Approximate values from a learned model

## scandium titanium vanadium germanide ScTiVGe$_{2}$ (P4mm, #99)
ML-r2SCAN results
resistivity × MFP along the best axis: 20.0 ×10⁻¹⁶ Ω m²

## rhodium germanide Rh$_{3}$Ge$_{2}$ (P$\bar{4}$2$_{1}$c, #114)
ML-r2SCAN results
resistivity × MFP along the best axis: 15.1 ×10⁻¹⁶ Ω m²

## Zr$_{3}$Al$_{2}$AgBiAu (P$\bar{3}$m1, #164)
ML-r2SCAN results
resistivity × MFP along the best axis: 21.4 ×10⁻¹⁶ Ω m²

## barium aluminum silicide Ba$_{2}$Al$_{7}$Si (P$\bar{4}$m2, #115)
ML-r2SCAN results
resistivity × MFP along the best axis: 17.8 ×10⁻¹⁶ Ω m²

## calcium gold silicide Ca$_{2}$AuSi$_{2}$ (P4/mbm, #127)
ML-r2SCAN results
resistivity × MFP along the best axis: 18.8 ×10⁻¹⁶ Ω m²

## Ca-Rh-Ga compound CaRhGa$_{4}$ (Pmma, #51)
ML-r2SCAN results
resistivity × MFP along the best axis: 17.7 ×10⁻¹⁶ Ω m²

## Ir2ZnAl2 (P-3m1)
ML-r2SCAN results
resistivity × MFP along the best axis: 9.0 ×10⁻¹⁶ Ω m²

## Mg-Zr-Rh compound MgZr$_{4}$Rh (P4/mmm, #123)
ML-r2SCAN results
resistivity × MFP along the best axis: 13.5 ×10⁻¹⁶ Ω m²

## ZrVNi (P21/m)
ML-r2SCAN results
resistivity × MFP along the best axis: 14.9 ×10⁻¹⁶ Ω m²

## vanadium rhodium telluride VRhTe$_{4}$ (P2/m, #10)
ML-r2SCAN+rVV10 results
resistivity × MFP along the best axis: 22.5 ×10⁻¹⁶ Ω m²

## YbIrO3 (R-3)
ML-r2SCAN+rVV10 results
resistivity × MFP along the best axis: 62.3 ×10⁻¹⁶ Ω m²

## lanthanum praseodymium gallium sulfide La$_{2}$Pr$_{2}$GaS (R3m, #160)
ML-r2SCAN results
resistivity × MFP along the best axis: 27.2 ×10⁻¹⁶ Ω m²

## Hf$_{3}$CrSb$_{2}$Bi$_{2}$ (P3m1, #156)
ML-r2SCAN results
resistivity × MFP along the best axis: 29.2 ×10⁻¹⁶ Ω m²

## Mn-Ni-Zn compound MnNi$_{6}$Zn$_{2}$ (Fmmm, #69)
ML-r2SCAN results
resistivity × MFP along the best axis: 8.6 ×10⁻¹⁶ Ω m²

## lanthanum chromium palladium antimonide La$_{2}$CrPd$_{3}$Sb$_{4}$ (P$\bar{4}$m2, #115)
ML-r2SCAN results
resistivity × MFP along the best axis: 21.4 ×10⁻¹⁶ Ω m²

## Mg-Mn-Ga compound Mg$_{2}$MnGa$_{3}$ (R$\bar{3}$m, #166)
ML-r2SCAN results
resistivity × MFP along the best axis: 15.4 ×10⁻¹⁶ Ω m²